Estimated by a model fitted to DFT

With ML-predicted r2SCAN+rVV10, we obtain for Si(111) [Fd3̄m] covered by Cu₂HgSiSe₄(010) [Pmn2₁] an interfacial work of separation of 1.4 J/m².